# A fitted model's guesses

* P-3m1 BaMg2As2(10-11) on Fm-3m RbI(110): ML-r²SCAN+rVV10 minimum distance across the interface d_min 2.9 Å
* orthorhombic Zr6In5Al [Immm, No. 71]: ML-r²SCAN+rVV10 interband ε_2 at 3 eV 15
* Sm(0001) [P63/mmc] deposited on CdSe(110) [F-43m]: ML-r²SCAN+rVV10 minimum distance across the interface d_min 2.8 Å
* Te2NiFeO6 [R3]: ML-r²SCAN+U+rVV10 magnetic polarization J 0.02 T